crystal & functional & remark & formation energy [eV per atom] \\
\hline
amorphous Li45Sr33Mg15Al7 oxide & ML-r2SCAN+rVV10 & a learned potential made the glass & -2.69 \\